Estimated by a model fitted to DFT

formula & functional & remark & work of separation W_sep [J m-2] \\
\hline
Pm-3n V3Ge(111) on Pnma Ca3SiO(110) & ML-estimated r²SCAN+rVV10 & this method failed a lab check: work of separation & 1.81 \\
WC-type MoP (0001)/hexagonal YCu5 (0001) junction & ML-estimated r²SCAN+rVV10 & - & 3.84 \\
MAX-phase Ti2AlN (0001)/trigonal CaMg2As2 (0001) junction & ML-estimated r²SCAN+rVV10 & this method failed a lab check: work of separation & 1.94 \\
F-43m LiZnN(110) on F-43m AlAs(110) & ML-estimated r²SCAN+rVV10 & - & 1.15 \\
Ta (110)/Li-terminated LiAlO2 (101) interface & ML-estimated r²SCAN+rVV10 & this method failed a lab check: a work of adhesion's change between two substrates & 1.16 \\
P2/c InNbO4(110) on Cmcm Ta3N5(001) & ML-estimated r²SCAN+rVV10 & - & 2.67 \\
cubic LuMg (100)/monoclinic Ta2Te3 (20-1) junction & ML-estimated r²SCAN+rVV10 & - & 1.69 \\
Pm-3n Nb3Sn(111) on P-3m1 Li2CeP2(0001) & ML-estimated r²SCAN+rVV10 & this method failed a lab check: work of separation & 2.25 \\
Hf(0001) on LiGaO2(100) (β-NaFeO2 structure) & ML-estimated r²SCAN+rVV10 & this method failed a lab check: a work of adhesion's change between two substrates & 2.71 \\
orthorhombic NiSi (001)/orthorhombic Ba2ZnSb2 (010) junction & ML-estimated r²SCAN+rVV10 & this method failed a lab check: work of separation & 1.3 \\
rhombohedral PdCoO2 (01-12)/chalcopyrite AgGaTe2 (101) junction & ML-estimated r²SCAN+rVV10 & this method failed a lab check: work of separation & 0.76 \\
cubic Mo3Si (100)/cubic ZrO2 (110) junction & ML-estimated r²SCAN+rVV10 & this method failed a lab check: work of separation & 1.75 \\
hexagonal Sc5Si3 (10-10)/cubic KMgF3 (110) junction & ML-estimated r²SCAN+rVV10 & this method failed a lab check: work of separation & 1.32 \\
P4/nmm CaHBr(001) on F-43m GaSb(100) & ML-estimated r²SCAN+rVV10 & - & 0.16 \\
tetragonal Pd4S (001)/hexagonal BN (0001) junction & ML-estimated r²SCAN+rVV10 & this method failed a lab check: work of separation & 0.76 \\
hexagonal NiAs (10-10)/cubic TbNiSb (110) junction & ML-estimated r²SCAN+rVV10 & this method failed a lab check: work of separation & 1.8 \\
β-W (111)/cubic Fe (110) junction & ML-estimated r²SCAN+rVV10 & - & 5.2 \\
Ba (110)/Sr2TiO4 (001) interface & ML-estimated r²SCAN+rVV10 & this method failed a lab check: a work of adhesion's change between two substrates & 0.69 \\
Fm-3m GeTe(110) on Fm-3m CsH(100) & ML-estimated r²SCAN+rVV10 & - & 0.3 \\
orthorhombic CaBr2 (110)/rhombohedral RbNdSe2 (10-14) junction & ML-estimated r²SCAN+rVV10 & - & 0.52 \\
Pnma YScO3(001) on Pnnm OsP2(010) & ML-estimated r²SCAN+rVV10 & - & 1.52 \\
tetragonal ZrS (001)/Heusler Co2MnSn (111) junction & ML-estimated r²SCAN+rVV10 & - & 2.19 \\
TiSi2 (010) (Cmcm)/cubic RhSi (100) junction & ML-estimated r²SCAN+rVV10 & - & 3.06 \\
cubic TaC (100)/cubic SrTl (110) junction & ML-estimated r²SCAN+rVV10 & - & 1.32 \\
Sn (100)/Ti2N (111) interface & ML-estimated r²SCAN+rVV10 & this method has passed no lab check, and failed one on pairs that react & 1.99 \\
Y (0001)/4H-type SiC (11−20) interface & ML-estimated r²SCAN+rVV10 & this method failed its lab check & 3.34 \\
P4/nmm Ta2Se(001) on Ibam Ba2ZnAs2(010) & ML-estimated r²SCAN+rVV10 & this method failed a lab check: work of separation & 0.58 \\
cubic CaO (100)/cubic MgTe2 (100) junction & ML-estimated r²SCAN+rVV10 & - & 0.39 \\
trigonal Sb2Te (0001)/hexagonal MnAs (10-11) junction & ML-estimated r²SCAN+rVV10 & - & 0.88 \\
Fm-3m ScSb(100) on P6222 TaGe2(0001) & ML-estimated r²SCAN+rVV10 & - & 1.98 \\
cubic Ge (110)/chalcopyrite MgGeP2 (101) junction & ML-estimated r²SCAN+rVV10 & - & 1.17 \\
Imm2 SrSi6N8(010) on I4/mmm Dy2O2Te(102) & ML-estimated r²SCAN+rVV10 & - & 1.3 \\